Estimates, from a fitted model

Update: Tl1.2Cd0.8Mn2O7 ML-estimated compression modulus is 174 GPa.

Update: ErNb ML-estimated compression modulus is 95 GPa.